compound; symmetry; method; result
Mg₃PdIr₂Sn₃; P6̄2m, No. 189; ML-r2SCAN; E_form (SOC) -0.40 eV atom⁻¹
Ba₂Zn₂BrF₇; P2₁/m, No. 11; ML-HSE06; predicted electronic band gap E_g with SOC included 5.57 eV